Task: estimate the ML-r2SCAN result for Cu1 La2 Os2 S9 Y1 (P-1).
Answer: F_vib(298 K) -8 meV/atom

Task: estimate the ML-r2SCAN result for Ca1 Hf1 Pt2 Ti1 (I-4m2).
Answer: absorptive part of the interband relative permittivity at 0.75 eV 35.4

Q: What does ML-r2SCAN+rVV10 give for the tetragonal ZrH2(101)/cubic CdTe(100) interface?
A: The interface dipole is -0.58 eV.

Task: estimate the ML-HSE06 result for Bi1 O2 Se1 Y1 (P21/m).
Answer: predicted lowest direct bandgap 3.29 eV